Machine-learned estimates follow: all values approximate what the named method would give, and none is a calculation or measurement. Some random noise has been added.

The estimated DFT-r2SCAN relaxed separation work (lower of the values for leaving the impurity on the film or on the substrate) for the antimony (0001)/alumina (100) (β-gallia type) boundary decorated with an amount of Cl equivalent to 1/3 ML (remark: not checked against measurements) is about 0.12 J/m^2.
When the H–N complex (H(i)–N(i)) in diamond-cubic Ge (Fd-3m, No. 227) is treated with estimated DFT-HSE06, the binding energy of the complex (positive = bound) for neutral defects is about 3.14 eV.
The short answer is that the estimated DFT-HSE06 binding energy (positive if they attract) (between neutral defects) for a pair made of the lithium interstitial and a rhenium dopant on a magnesium site in rock-salt magnesium oxide is 1.89 eV.
When the O–Zr complex (O(Si)–Zr(Ge)) in zinc-blende SiGe (chemically ordered alloy) is treated with estimated DFT-HSE06, the Eb (positive means attraction) for neutral pair from neutral constituents is 3.2 eV.
Note that the estimated DFT-HSE06 binding energy Eb (neutral defects, > 0 is attractive) for the Si_{O}–Bi_{O} complex in cubic scandium oxide is 1.8 eV.
At the estimated DFT-r2SCAN level, the segregation energy (best interface site versus semiconductor bulk, negative values favour pile-up) for an interface between a-Zr0.7La0.3O1.85 and silicon (100) containing the Co_i defect (remark: an idealized interface; a learned potential made the glass) is 0.1 eV.
Next is the Cr interstitial at the germanium (100) face beneath a layer of tantalum (remark: an idealized interface), where estimated DFT-r2SCAN puts the segregation energy (minimum dopant energy over interface sites minus its energy within the semiconductor) at -3.1 eV.
Estimated DFT-HSE06 predicts the interstitial binding energy (relative to the existing neutral cluster and a distant neutral interstitial, positive if bound) for a vacancy decorated with two S on adjacent substitutional sites in germanium after capturing the Cu interstitial to be 2.92 eV.
For a pair made of ruthenium incorporated on the aluminum sublattice and magnesium incorporated on the aluminum sublattice in θ-Al2O3 (C2/m), estimated DFT-HSE06 gives the binding energy of the complex for neutral pair from neutral constituents (energy cost of separating the pair) as 1.0 eV.
